Surrogate-model predictions

When the Mg-Mo pair (Mg_Hf–Mo_Hf) in monoclinic hafnia is calculated with ML-predicted HSE06 hybrid DFT, the complex binding energy (positive if bound) for neutral defects is 4.34 eV.